Estimates only: a machine-learned model predicted what each named method would give, and no value below is a calculation or measurement. Some random noise has been added.

Result for the Zn interstitial sitting between the Ni3Ge film and the Ge(111) surface (remark: an idealized interface), surrogate r2SCAN level, dopant segregation energy: about -1.64 eV.
With the surrogate r2SCAN functional, the dopant segregation energy (best interface site relative to the semiconductor interior, negative if the interface is preferred) for the Ru interstitial in the interfacial region of Er5Si3/Si(001) (remark: an idealized interface) works out to about -2.6 eV.
Within surrogate r2SCAN, the segregation energy (final minus initial energy as the dopant leaves the semiconductor interior for the best interface site) for AuCu3 on Si(001) with the Al_i defect at the interface (remark: an idealized interface) comes to about -2.3 eV.
If surrogate r2SCAN is used for an interstitial Pd atom at the amorphous Ba0.8La0.2O1.1/Si(001) interface (remark: an idealized interface; a learned potential made the glass), the resulting segregation energy (final minus initial energy as the dopant leaves the semiconductor interior for the best interface site) is -0.48 eV.
For substitutional Sb on the Ge site sitting between the amorphous TiZrO4 film and the Ge(001) surface (remark: an idealized interface; a learned potential made the glass), we find the surrogate r2SCAN segregation energy (energy change on moving the dopant from inside the semiconductor to its most stable interface site) to be -0.8 eV.
The interfacial dopant segregation energy obtained with surrogate r2SCAN for a substitutional Be atom in the interfacial region of amorphous Y2O3/SiGe(001) (remark: an idealized interface; a learned potential made the glass) is -1.2 eV.
In the surrogate r2SCAN description of substitutional Mg located at the Si(001)/PdGa boundary (remark: an idealized interface), the interface segregation energy (lowest-energy interface site minus semiconductor bulk site) is about -2.99 eV.
The energy of segregation (dopant at the optimal interface site minus dopant in the semiconductor) that surrogate r2SCAN assigns to an extra Fe atom between lattice sites at the boundary between Ge(110) and a film of Cu (remark: an idealized interface) is -1.5 eV.
For an interface between Hf2Si and Ge(001) containing the Si_Ge substitutional defect (remark: an idealized interface), we find the surrogate r2SCAN segregation energy (minimum dopant energy over interface sites minus its energy within the semiconductor) to be -0.1 eV.
For substitutional Sb at the interface that Si(110) forms with Er3Si5 (AlB2 type with ordered vacancies) (remark: an idealized interface), the segregation energy (minimum dopant energy over interface sites minus its energy within the semiconductor) at the surrogate r2SCAN level of theory is -1.3 eV.
